CaGeN2 (space group Pna21), Ga replacing Ge (Ga_Ge), in the growth that favours it most | ML-r2SCAN with HSE06 band edges (remark: further charges may be stable) | formation energy for EF in the middle of the band gap 0.7 eV